Machine-learning estimates, not calculations

## Cu2GeTe3(101)/PbSe(111)
ML-predicted r²SCAN+rVV10 results
remark: this method failed a lab check: work of separation
separation work: 0.4 J/m²